Estimated by a model fitted to DFT

ML-estimated r2SCAN gives Zn atom at an interstitial site carrying total charge +2 in ZrSiO4 (I41/amd) (zircon-type) a diffusion barrier of 0.08 eV. ML-estimated HSE06 gives interstitial Fe next to interstitial N in diamond cubic Si (Fd-3m) (remark: shallow levels aren't counted) a +1/0 level relative to the VBM of 0.55 eV.